Neural-network predictions.

Cd$_4$TeSe$_3$ [#160] / ML-r2SCAN+rVV10 / mean lattice thermal conductivity with one isotope of each element at 300 K by the Boltzmann equation in r2SCAN: 3.5 W/(m K)
Mg$_5$Si$_2$N$_6$ [#15], 300 K / ML-r2SCAN / isotopically pure lattice thermal conductivity: 4.4 W/(m K)